Surrogate-model predictions

Crystal; Method; Remark; Ideal work of separation [J/m2]
orthorhombic Hf3AlN(001) on a tetragonal Sr2TiO4(110) substrate; ML-estimated r²SCAN+rVV10; this method failed a lab check: work of separation; 1.62
Pm-3m ErMg(111) on P-3m1 SrMg2As2(0001); ML-estimated r²SCAN+rVV10; this method failed a lab check: work of separation; 1.52